- Ba2Sr2Sn3O10 in Cmce: ML-r²SCAN+U and HSE06 static dielectric constant 23
- Na2Se in Fm-3m: ML-r²SCAN and r²SCAN+rVV10 static dielectric constant 6.1
- Cs6OCl4 in R-3c: ML-r²SCAN and r²SCAN+rVV10 static dielectric constant 7
- Ga4SrO7 in P6_3/m: ML-r²SCAN static dielectric constant 11
- ZrNd2Te5 in Pnma: ML-r²SCAN and r²SCAN+rVV10 static dielectric constant 22
- AlBe3O7·3H2O in R-3: ML-r²SCAN+U+rVV10 and HSE06 static dielectric constant 5.3
- BeSe in P-3m1: ML-HSE static dielectric constant 7
- BiPo2O5F in P3m1: ML-r²SCANh static dielectric constant 41
- PbAlAgSe4 in I-4: ML-r²SCANh static dielectric constant 12
- SrCu6At3I7 in P21/c: ML-r²SCAN static dielectric constant 9
- Be3TeSe2 in Cc: ML-r²SCANh static dielectric constant 8
- RbP2IO8 in C2/m: ML-HSE static dielectric constant 11